crystal & symmetry & system & theory & remark & acceptor ionization energy (0/-1) [eV] \\
\hline
AcSiS3 & P1 & P on Si's site & ML-r2SCAN+rVV10 with HSE06 band edges & further charges may be stable & 2.02 \\